Neural-network predictions for known or invented materials (not calculations).

| crystal | space group | system | theory | remark | result |
|---|---|---|---|---|---|
| CdF2 (111) grown on cubic CdS (110) | - | - | ML-r2SCAN+rVV10 | this method failed a lab check | work per unit area to separate the interface into two free surfaces 0.68 J m⁻² |
| BaY2O4 | #227 | evaluated at temperature T = 300 K | ML-DFT (r2SCAN) | - | lattice thermal conductivity κl in the absence of isotopic disorder 8.9 W m⁻¹ K⁻¹ |
| a-SiO2/a-HfO2 (oxide layer: 50% Sc + 50% Nb) | - | - | ML-DFT (r2SCAN) | a learned potential made the glass; this method failed a lab check; the HfO2 is largely crystalline | shift in threshold voltage -0.106 V |
| Ba4Sr2Ga3Po3O18 | #8 | - | ML-hybrid DFT (HSE06) | - | estimated bandgap energy 0.00 eV |
| Sr4La3Si | P212121 | - | ML-DFT (r2SCAN) | - | plasma energy ħω_p 0.88 eV |
| bilayer of Hg3AsSe4I | - | - | ML-r2SCAN+rVV10 | this method failed a lab check | energy per unit area required to separate the layers 0.314 J m⁻² |
| InGaS3 | #194 | - | ML-r2SCAN and r2SCAN+rVV10 | - | electronic part of the relative permittivity (εel) 6.42 |
| V3Pt on top of 4H-SiC (0001) | - | - | ML-DFT (r2SCAN) | - | interfacial energy γ 1.76 J m⁻² |
| MgRu | P1 | (01-1) surface | ML-RPBE | - | DFT-RPBE adsorption energy E_ads of H -0.61 eV |
| amorphous Se79La21 oxide | - | - | an ML model of a learned potential | - | volumetric mass density 4.11 g/cm³ |
| MgZrZn3As2N2 | #38 | - | ML-hybrid DFT (HSE06) | - | estimated bandgap energy 0.70 eV |
| VMo2S4 (111) | #12 | from the bulk band edges | ML-DFT (r2SCAN) | - | ionization potential 4.77 eV |